# ML estimates for possibly hypothetical materials (not calculations)

ML-DFT-r2SCAN predicts that Sr3Ga2Ge3O12 (Ia-3d) has a longitudinal sound velocity vL of 6.66 km/s.